Learned estimates of DFT results for known or invented materials.

Formula & Symmetry & System & Functional & Result \\
\hline
BaSi7N10 & P1 & - & ML-r2SCAN & cohesive energy 5.9 eV/atom \\
Ni4SrB3P6 & Im-3m & - & ML-r2SCAN & states at the Fermi level 0.29 per eV per atom \\
PbAl5 & Pmmm & - & ML-r2SCAN & permittivity at 633 nm (ε2) 32 \\
Sr2LuSi15OsO24 & P-1 & at 300 K & ML-r2SCAN & median free path (heat carriers) 12 nm \\